{"formula": "Rh2Te", "sg": "Cmcm", "xc": "ML-r2SCAN+rVV10", "reflectance (650 nm) [%]": 59}
{"formula": "NiCo2Hf3", "sg": "P4/mmm", "xc": "ML-DFT-r2SCAN", "reflectance (650 nm) [%]": 44}
{"formula": "La5ZnAl4", "sg": "P21212", "xc": "ML-DFT-r2SCAN", "reflectance (650 nm) [%]": 61}
{"formula": "Zr3GeIr2Si3", "sg": "C2/m", "xc": "ML-DFT-r2SCAN", "reflectance (650 nm) [%]": 52}